Mg8 Pt2 Sn1 (#71) by ML-DFT (r2SCAN) → lowest bulk plasmon energy 12.6 eV
Sr5Ca2Fe3AgPb (P4/mmm) by ML-DFT (r2SCAN) → interband contribution to ε_2 at 0.75 eV 30.7
As1 Bi2 Cu1 Ga2 In2 Te2 (#119) by ML-r2SCAN+rVV10 → ρ 6.52 g cm⁻³
Ga3 Sb2 Se1 (#71) by ML-DFT (r2SCAN) → ρ 6.26 g cm⁻³